compound; functional; specific interfacial energy [J m-2]
TiIr3 on ZnS(001); ML-r2SCAN; 0.98
VSn2 on GaSb(110); ML-r2SCAN; 0.76
GaAs(110) with a ZrIr3 overlayer; ML-r2SCAN; 0.62
AlGaSb2(001) with a LaTe overlayer; ML-r2SCAN; 0.04
AlN(10-10) with a Re2P overlayer; ML-r2SCAN; 2.45
CdZnTe2(110) with a Cu3Se2 overlayer; ML-r2SCAN; 0.30
4H-SiC(000-1) with a MgCu2 overlayer; ML-r2SCAN; 1.58
GaSb(110) with an IrTe2 overlayer; ML-r2SCAN; 0.41
β-Ga2O3(100) with a Ti3Au overlayer; ML-r2SCAN; -3.31
Ge(001) with a NiSi overlayer; ML-r2SCAN; 1.28
ZnO(000-1) with a VGe2 overlayer; ML-r2SCAN; 0.92
6H-SiC(000-1) with an YGa2 overlayer; ML-r2SCAN; 1.71